These calculated values have been blurred a little, so none is exact.

Our approximate r2SCAN+rVV10 with HSE06 band edges estimate of the valence band discontinuity ΔEv (positive if higher in HfO2) for the HfO2(100) (Pca21)/CaMnO3(010) (Pnma) interface is about -1.50 eV.
What does approximate r2SCAN+rVV10 with HSE06 band edges give for the valence band discontinuity ΔEv (positive if higher in FeF2) of the FeF2(001) (P42/mnm)/FeSi(100) (P213) interface? -0.79 eV.
With the approximate r2SCAN+rVV10 with HSE06 band edges functional, the valence band discontinuity ΔEv (positive if higher in ZrSe2) for P-3m1 ZrSe2(0001) on Pnnm Bi2O2S(110) works out to about -0.1 eV.
Approximate r2SCAN+rVV10 with HSE06 band edges | the Au2O3(100) (Fdd2)/GaSe(0001) (P63/mmc) interface | valence band discontinuity ΔEv (positive if higher in Au2O3) | -1.00 eV
Applied to C2/m NiPS3(001) on C2/c Ta2O5(100), approximate r2SCAN+rVV10 with HSE06 band edges gives the valence band discontinuity ΔEv (positive if higher in NiPS3) as about 2.3 eV.
Note on the CaCd2Sb2(0001) (P-3m1)/Te3SeO8(001) (P-1) interface: valence band discontinuity ΔEv (positive if higher in CaCd2Sb2) with approximate r2SCAN+rVV10 with HSE06 band edges is 3.9 eV.
Here the valence band discontinuity ΔEv (positive if higher in BAs) for the BAs(110) (F-43m)/HfSe2(0001) (P-3m1) interface is given by approximate r2SCAN+rVV10 with HSE06 band edges as 0.63 eV.
Density functional theory with approximate r2SCAN+rVV10 with HSE06 band edges puts the valence band discontinuity ΔEv (positive if higher in TiO2) for the TiO2(100) (P42/mnm)/RuSi(100) (P213) interface at about -2.9 eV.
The table lists the approximate r2SCAN+rVV10 with HSE06 band edges valence band discontinuity ΔEv (positive if higher in BN) for F-43m BN(110) on I41/amd HfSiO4(110) as about 3.19 eV.
Entry for the AgLaOS(001) (P4/nmm)/MgSiAs2(001) (I-42d) interface: approximate r2SCAN+rVV10 with HSE06 band edges valence band discontinuity ΔEv (positive if higher in AgLaOS) = about -0.72 eV.
The approximate r2SCAN+rVV10 with HSE06 band edges prediction for the valence band discontinuity ΔEv (positive if higher in C) of the C(111) (Fd-3m)/YPtSb(110) (F-43m) interface is -1.42 eV.
Checked the approximate r2SCAN+rVV10 with HSE06 band edges valence band discontinuity ΔEv (positive if higher in SrIn2O4) for Pnma SrIn2O4(001) on Fm-3m CsH(100) and got -0.8 eV.
In this work, the valence band discontinuity ΔEv (positive if higher in MoSe2) for the MoSe2(0001) (P63/mmc)/Gd3BiO3(001) (C2/m) interface (remark: 4f levels left out) at the approximate r2SCAN+rVV10 with HSE06 band edges level is about -0.9 eV.
For the valence band discontinuity ΔEv (positive if higher in Si) of the Si(100) (Fd-3m)/Sr4As2O(001) (I4/mmm) interface, approximate r2SCAN+rVV10 with HSE06 band edges yields 0.6 eV.
Here the valence band discontinuity ΔEv (positive if higher in LaN) for the LaN(100) (Fm-3m)/KSmS2(10-14) (R-3m) interface (remark: 4f levels left out) is given by approximate r2SCAN+rVV10 with HSE06 band edges as about 1.0 eV.
At the approximate r2SCAN+rVV10 with HSE06 band edges level, the valence band discontinuity ΔEv (positive if higher in In2O3) for Ia-3 In2O3(100) on Cmc21 Si2N2O(110) is -1.5 eV.
Based on approximate r2SCAN+rVV10 with HSE06 band edges, the valence band discontinuity ΔEv (positive if higher in Mg2Sn) for the Mg2Sn(111) (Fm-3m)/Y2SiO5(11-1) (C2/c) interface is estimated at 5.49 eV.
